Estimates, from a fitted model

Columns: ML-estimated static dielectric constant; ML-estimated polycrystalline bulk modulus [GPa]
Na2Sn2O3: 13.5 30.4
K4H4PbSO4: 9.5 20.5
AgTa0.2As0.8O3: 13.7 60
Be0.2Mg0.8O: 9.8 165
Al0.6In0.4N (P63mc, No. 186): 10.3 171
Ni7Te6Br2O18: 9.1 55
Mg0.94Zn0.06V2O6: 11.6 68
Sc2NiO4: 12.9 179